Values estimated by a neural network for known or invented materials (not first-principles results):

InTaO₄(1̄11) with a Cr(110) overlayer by ML-r2SCAN+rVV10 (remark: this method failed a lab check) -> work of separation 2.30 J/m²
BaZrO₃(100) with a Zr(101̄1) overlayer, fit 4 by ML-r2SCAN+rVV10 with HSE06 band edges (remark: this method failed a lab check) -> electron barrier 0.56 eV
Cu2 In1 O7 Sr2 Y1 (Ima2) by ML-hybrid DFT (HSE06) -> predicted band gap 2.60 eV
a-Mg₅₂Y₄₈ by ML-DFT (r2SCAN) (remark: a learned potential made the glass; the modulus is about 15% above a fully relaxed glass's) -> Young's modulus 39.8 GPa